# Predictions of a model fitted to DFT for materials that may not exist

compound & space group & case & method & remark & result \\
\hline
V2Zn4Sb2P9N7 & Pnma & - & ML-r2SCAN+rVV10 & - & estimated E$_{gap}$ 0.43 eV \\
HAsO$_3$ & C2/c & - & ML-r²SCAN & - & bulk elastic modulus 51.9 GPa \\
Ca$_2$Mg$_2$(MnN$_2$)N$_2$ & R$\bar{3}$m & - & an ML model of an optimally tuned hybrid & - & estimated E$_{gap}$ 2.01 eV \\
Zn4(BH4)(BO3)2F & P1 & - & ML-r²SCAN & - & high-frequency dielectric constant 2.62 \\
Zn4Ga5Te2Se6S2 & P-1 & - & ML-HSE06 & - & estimated E$_{gap}$ 1.81 eV \\
NaLi$_3$SiO$_4$ & I4$_1$/a & O-site N (N$_{\mathrm{O}}$) & ML-r2SCAN with HSE06 band edges & further charges may be stable & (0/+) level relative to the valence band maximum 1.52 eV \\
Na$_4$TaNb$_3$O$_{12}$ & R3 & H interstitial defect (H$_{\mathrm{i}}$) & ML-HSE06 & further charges may be stable & (0/+) level relative to the valence band maximum 4.16 eV \\
Fe3Si on Ge(111) & - & - & ML-r2SCAN with HSE06 band edges & this method failed a lab check & Schottky barrier to the conduction band 0.55 eV \\
AgCuInGaTe$_4$ & I$\bar{4}$ & In-site Mg (Mg$_{\mathrm{In}}$) & ML-HSE06 & further charges may be stable & (−/0) level relative to the valence band maximum 0.04 eV \\
AgNi$_3$ & Immm & Ag_Ni + Ni_Ag antisite pair, charge: 0 & ML-r²SCAN & - & close anti-site pair energy -0.08 eV \\
Ba$_5$Nb$_2$Pb$_3$O$_{16}$ & Cmcm & T/K = 300 & ML-r²SCAN & - & isotopically pure κ$_{ph}$ 2.07 W m-1 K-1 \\
W2Si3P6Se & P3m1 & Ir on Se's site & ML-r2SCAN with HSE06 band edges & further charges may be stable & (−/0) level relative to the valence band maximum 0.55 eV \\
InAlSbAs & R3m & interstitial As (As$_{\mathrm{i}}$) & ML-HSE06 & further charges may be stable & (−/0) level relative to the valence band maximum 0.36 eV \\
monoclinic Te$_2$O$_5$ (001)/trigonal CaMg$_2$Sb$_2$ (0001) heterojunction & - & - & ML-r2SCAN+rVV10 with HSE06 band edges & - & valence band offset of Te$_2$O$_5$ with respect to CaMg$_2$Sb$_2$ -3.19 eV \\
tetragonal W$_5$Si$_3$ (100)/cubic ZnAl$_2$O$_4$ (110), coincidence cell 2 & - & - & ML-r2SCAN+rVV10 with HSE06 band edges & this method failed a lab check & Schottky barrier to the conduction band 2.21 eV \\
C6NbPt5 & P2/m & - & ML-r²SCAN & - & enthalpy of formation 0.06 eV/atom \\
SrCuScSe$_3$ & P2$_1$/m & Se-site F (F$_{\mathrm{Se}}$), at the allowed chemical potentials that minimize its formation energy & ML-r2SCAN with HSE06 band edges & further charges may be stable & defect formation energy E^f for a mid-gap Fermi level 1.60 eV \\
NbRuSn & P$\bar{6}$2m & - & ML-r²SCAN & - & Drude plasma frequency 2.49 eV \\
non-crystalline La$_{0.64}$Zr$_{0.24}$Hf$_{0.12}$O$_{1.557}$N$_{0.082}$ & - & - & ML-r2SCAN with HSE06's shift & a learned potential made the glass; this method failed a lab check & estimated Tauc optical gap 4.19 eV \\
MgGa$_2$GeP$_4$ & I$\bar{4}$2m & - & ML-HSE06 with spin-orbit coupling & - & estimated E$_{gap}$ 2.06 eV \\
Sb2O2BrF & P-1 & - & ML-r2SCAN+rVV10 & - & average electron effective mass 0.82 m₀ \\
MnSb & P4/mmm & (101) surface & ML-r²SCAN & - & workfunction 4.37 eV \\
LaScO$_3$/LaAl$_{0.5}$Sc$_{0.5}$O$_3$ interface grown on BaGeO$_3$(001) & - & - & an ML model of a dielectric-dependent hybrid + SOC & this method failed a lab check & conduction band offset of LaAl$_{0.5}$Sc$_{0.5}$O$_3$ with respect to LaScO$_3$ 0.08 eV \\
C$_6$H$_5$FN$_2$O$_2$ & P2$_1$/c & - & ML-r2SCAN+rVV10 & - & m$_h$ 7.0 m₀ \\